Properties predicted by machine learning for possibly hypothetical materials:

* CaNi3O4 in R-3m: ML-r2SCAN+U predicted smallest direct gap 3.33 eV